Surrogate-model predictions

Task: estimate the ML-estimated r2SCAN+rVV10 result for HfH₂(112) (I4/mmm) on SiC(110) (F4̄3m) (remark: this method failed a lab check: work of separation).
Answer: work of separation per unit area 2.54 J/m²

Q: What does ML-estimated r2SCAN+rVV10 give for Co(110) (Fm3̄m) on Au(111) (Fm3̄m)?
A: The work of separation per unit area is 3.2 J/m².

Q: What does ML-estimated r2SCAN+rVV10 give for Cmce Ga(111) on I4/mmm Pa(110)?
A: The work of separation per unit area is 2.73 J/m².

Q: What does ML-estimated r2SCAN+rVV10 give for HfW₂(111) (Fd3̄m) on Co₂AlSi₂(0001) (P3̄m1)?
A: The work of separation per unit area is 4.45 J/m².

Q: What does ML-estimated r2SCAN+rVV10 give for Immm V3B4(110) on Fm-3m NbN(100)?
A: The work of separation per unit area is 3.89 J/m².

Task: estimate the ML-estimated r2SCAN+rVV10 result for Co₂FeGa(111) (Fm3̄m) on Ag₂F(101̄0) (P3̄m1).
Answer: work of separation per unit area 2.42 J/m²

Q: What does ML-estimated r2SCAN+rVV10 give for Nb₃Au(110) (Pm3̄n) on Bi₂Ru₂O₇(110) (Fd3̄m)?
A: The work of separation per unit area is 4.88 J/m².

Q: What does ML-estimated r2SCAN+rVV10 give for ZrSiS(001) (P4/nmm) on Pd(110) (Fm3̄m)?
A: The work of separation per unit area is 2.04 J/m².

Q: What does ML-estimated r2SCAN+rVV10 give for Ni₃Si(100) (Pm3̄m) on Ca₃PN(100) (Pm3̄m) (remark: this method failed a lab check: work of separation)?
A: The work of separation per unit area is 2.15 J/m².

Q: What does ML-estimated r2SCAN+rVV10 give for MnGa(001) (P4/mmm) on Ba₃V₂O₈(011̄5) (R3̄m) (remark: this method failed a lab check: work of separation)?
A: The work of separation per unit area is 1.3 J/m².

Task: estimate the ML-estimated r2SCAN+rVV10 result for La₂Zr₂O₇(110) (Fd3̄m) on Au₂O₃(010) (Fdd2).
Answer: work of separation per unit area 1.74 J/m²

Q: What does ML-estimated r2SCAN+rVV10 give for NiTe₂(0001) (P3̄m1) on Pd₃Te₂(110) (Cmcm)?
A: The work of separation per unit area is 1.04 J/m².

Task: estimate the ML-estimated r2SCAN+rVV10 result for YH₂(110) (Fm3̄m) on V₂C(110) (Pbcn).
Answer: work of separation per unit area 3.05 J/m²

Q: What does ML-estimated r2SCAN+rVV10 give for Nb(110) (Im3̄m) on Y₃GaO₆(110) (Cmc2₁) (remark: this method failed a lab check: work of separation)?
A: The work of separation per unit area is 1.46 J/m².

Task: estimate the ML-estimated r2SCAN+rVV10 result for PtGe₂(010) (Pnnm) on TiO₂(100) (P4₂/mnm) (remark: this method failed a lab check: work of separation).
Answer: work of separation per unit area 0.69 J/m²

Task: estimate the ML-estimated r2SCAN+rVV10 result for RhSi(111) (P2₁3) on BP(111)B (F4̄3m) (remark: this method failed a lab check: work of separation).
Answer: work of separation per unit area 3.19 J/m²

Q: What does ML-estimated r2SCAN+rVV10 give for VN(100) (Fm3̄m) on Te₂SO₇(010) (Pmn2₁) (remark: this method failed a lab check: work of separation)?
A: The work of separation per unit area is 0.44 J/m².

Task: estimate the ML-estimated r2SCAN+rVV10 result for Cmcm NbB(010) on R-3m CaCN2(01-12) (remark: this method failed a lab check: work of separation).
Answer: work of separation per unit area 1.18 J/m²

Task: estimate the ML-estimated r2SCAN+rVV10 result for Al(111) (Fm3̄m) on BaGeO₃(001) (P2₁2₁2₁) (remark: this method failed a lab check: work of separation).
Answer: work of separation per unit area 0.94 J/m²

Q: What does ML-estimated r2SCAN+rVV10 give for CoGe₂(201) (Cmce) on Sr₂Nb₂O₇(010) (Cmc2₁) (remark: this method failed a lab check: work of separation)?
A: The work of separation per unit area is 0.56 J/m².

Task: estimate the ML-estimated r2SCAN+rVV10 result for RbLaO₂(0001) (R3̄m) on BaZnOS(110) (Cmcm).
Answer: work of separation per unit area 0.43 J/m²

Task: estimate the ML-estimated r2SCAN+rVV10 result for GaSb(100) (F4̄3m) on Cu₂CdSiTe₄(001) (I4̄2m).
Answer: work of separation per unit area 1.21 J/m²

Q: What does ML-estimated r2SCAN+rVV10 give for P42/mnm CoGa3(001) on R-3m AgScO2(01-12) (remark: this method failed a lab check: work of separation)?
A: The work of separation per unit area is 1.48 J/m².

Task: estimate the ML-estimated r2SCAN+rVV10 result for P-3m1 Ta2C(10-10) on Pm-3m FeNi3(100).
Answer: work of separation per unit area 5.7 J/m²

Task: estimate the ML-estimated r2SCAN+rVV10 result for ZrRh₃(100) (Pm3̄m) on ZrTe(101̄1) (P6̄m2).
Answer: work of separation per unit area 3.79 J/m²

Task: estimate the ML-estimated r2SCAN+rVV10 result for Fe(110) (Im3̄m) on Mo₃Si(110) (Pm3̄n).
Answer: work of separation per unit area 4.78 J/m²

Task: estimate the ML-estimated r2SCAN+rVV10 result for SnO(001) (P4/nmm) on Y₃TaO₇(010) (C222₁).
Answer: work of separation per unit area 0.56 J/m²

Q: What does ML-estimated r2SCAN+rVV10 give for Ni(111) (Fm3̄m) on MgAg(110) (Pm3̄m)?
A: The work of separation per unit area is 2.98 J/m².

Q: What does ML-estimated r2SCAN+rVV10 give for Pt₂B(0001) (P6₃/mmc) on HgF₂(111) (Fm3̄m) (remark: this method failed a lab check: work of separation)?
A: The work of separation per unit area is 1.51 J/m².

Task: estimate the ML-estimated r2SCAN+rVV10 result for Hf(0001) on AlF3(10−10) (rhombohedral trifluoride structure) (remark: this method failed a lab check: a work of adhesion's change between two substrates).
Answer: interface separation energy 1.71 J/m²

Q: What does ML-estimated r2SCAN+rVV10 give for Ca₂ZnN₂(001) (I4/mmm) on Cu₃VSe₄(100) (P4̄3m)?
A: The work of separation per unit area is 1.14 J/m².

Task: estimate the ML-estimated r2SCAN+rVV10 result for P63/mmc C(0001) on I41/amd TbAsO4(100) (remark: this method failed a lab check: work of separation).
Answer: work of separation per unit area 0.32 J/m²